Output of a DFT surrogate for known or invented materials (not simulated directly).

## Fr2P2S6 [Immm]
ML-r2SCAN+rVV10 results
mean electron effective mass: 1.26 electron masses

## Ca2Rh2Zn [C2/c], (101) surface
ML-r2SCAN results
surface energy: 1.06 J/m²

## Cd0.75Mg0.25Te/Hg0.0625Cd0.9375Te on InSb(110)
ML-HSE06 + spin-orbit coupling results
remark: this method failed a lab check
hole barrier from the first layer into the second: -0.21 eV

## TlCd11Si12Se36 [P321]
ML-HSE06+D3 results
estimated band gap: 0.50 eV

## CsAgWF6 [C2]
ML-r2SCAN results
formation energy: -2.54 eV per atom

## ZnGeN2 [Pna2_1], point defect Zn_Ge
ML-HSE06 results
remark: further charges may be stable
transition level above valence band (0/-1): 0.83 eV

## rhombohedral SrCN2(01-12) deposited on monoclinic Ag2SiS3(001)
ML-r2SCAN+rVV10 with HSE06 band edges results
valence offset (film less substrate): -0.09 eV

## CoNi2Pt6(-111) surface [P-1]
ML-r2SCAN results
work function: 5.29 eV